Task: estimate the ML-r2SCAN result for B<sub>2</sub>Ni<sub>13</sub>Tb<sub>3</sub> (P6/mmm) (remark: 4f levels left out).
Answer: predicted band gap 0.0 eV